| Formula | Method | Remark | Work of separation [J m⁻²] |
|---|---|---|---|
| bilayer of Na₂V(OH)₆ | ML-r2SCAN+rVV10 | this method failed a lab check | 0.629 |
| bilayer of HfNCl | ML-r2SCAN+rVV10 | this method failed a lab check | 0.251 |